# Values estimated by a neural network for real and hypothetical materials (not simulated directly)

| compound | symmetry | system | functional | remark | result |
|---|---|---|---|---|---|
| LaOF(001)/Ba3P14(011) stack | - | - | ML-r2SCAN+rVV10 with HSE06 band edges | - | barrier height for holes going from LaOF to Ba3P14 -1.72 eV |
| ZrV2CuMo6Pt3Rh3 | Cmm2 | - | ML-DFT-r2SCAN | - | shear modulus μ 112 GPa |
| hafnium barium silicon aluminum oxide glass (Hf0.34Ba0.33Si0.22Al0.11O1.615) | - | - | ML-r2SCAN+rVV10 | a learned potential made the glass | formation energy relative to the pure elements -3.41 eV atom⁻¹ |
| CsVF3 | P63mc | - | ML-r2SCAN+U | - | bulk modulus B0 47.6 GPa |
| hexagonal Pr3MoO6(AlO3) | P6_3 | neutral missing Pr atom (v_Pr), Pr-rich conditions | ML-DFT-r2SCAN | - | formation energy 12.94 eV |
| tetragonal Ag2CdSnTe4 | I-42m | - | ML-r2SCAN+rVV10 | - | static dielectric constant 13.8 |
| tetragonal Ni2O(VO4) | I4_1/amd | (001)-oriented surface | ML-DFT-r2SCAN | - | γ_surf 0.88 J m⁻² |
| TiN(100) on RbLaSe2(10-11) | - | - | ML-r2SCAN+rVV10 | this method failed a lab check | work of separation 0.38 J m⁻² |
| tetragonal AgCuMgSnSe4 | I-4 | Pt dopant on a Mg site (Pt_Mg) | ML-r2SCAN+rVV10 with HSE06 band edges | further charges may be stable | (0/-1) CTL above the VBM 0.87 eV |
| rhombohedral Mn6AlFe2SnS14 | R-3 | (01-15)-oriented surface | ML-r2SCAN+rVV10 | - | γ_surf 0.63 J m⁻² |
| tetragonal RhPt4Zn5 | P4/mmm | - | ML-DFT-r2SCAN | - | free-carrier plasma frequency 6.32 eV |
| orthorhombic La3GaO6 | Cmcm | - | ML-DFT-HSE06 | - | optical dielectric constant 3.75 |
| CaF2(111)/Rb2HgO2(101) stack | - | - | ML-r2SCAN+rVV10 with HSE06 band edges | - | barrier height for holes going from CaF2 to Rb2HgO2 -5.05 eV |
| rhombohedral AcGaO3 | R-3 | - | ML-r2SCAN+rVV10 | - | electron effective mass 0.35 m₀ |
| oxygen in ruthenium at 600 K | - | - | ML-DFT-r2SCAN | - | Gibbs free energy of grain boundary segregation -1.46 eV |
| HfC(100) on Tm2O3(110) | - | - | ML-r2SCAN+rVV10 | this method failed a lab check | work of separation 1.29 J m⁻² |